A fitted model's guesses:

Calculations on Fm-3m BaS(100) on I4/mmm Ba4As2O(001) with ML-r2SCAN+rVV10 with HSE06 band edges yield a valence band offset ΔEv (positive if lower in Ba4As2O) of -1.67 eV.

With ML-DFT (r2SCAN), we obtain for the (111) facet of tetragonal SrMg8Sb4 (I4/mmm, no. 139) an E_surf of 0.44 J/m2.

Calculations on hexagonal La2RuIn3 (P6_3/mmc, no. 194) with ML-DFT (r2SCAN) yield a bulk modulus B0 of 76 GPa.

Calculations on Nb(110) on Sn-ended SrSnO3(010) (orthorhombic perovskite structure) with ML-r2SCAN+rVV10 (remark: this method failed a lab check) yield an interfacial work of separation of 3.61 J/m2.

Calculations on the a-Mo0.5Y0.5O1.07N0.46/GaN interface with ML-r2SCAN with hybrid band edges (remark: a learned potential made the glass; this method failed a lab check) yield a conduction-edge offset (Mo0.5Y0.5O1.07N0.46 relative to GaN) of 0.51 eV.

Calculations on H2SiCO (I212121) with ML-r2SCAN+rVV10 yield a ΔHf of -1.07 eV/atom.

Calculations on In0.4375Ga0.5625Sb/In0.625Ga0.375P on AlSb(110) with ML-HSE06+SOC (remark: this method failed a lab check) yield a valence band offset ΔEv (positive if lower in In0.625Ga0.375P) of 0.75 eV.

With ML-r2SCAN+rVV10 with HSE06 band edges, we obtain for monolayer ZrNCl on In(101) (remark: this method failed a lab check) a Schottky barrier Φn of 0.16 eV.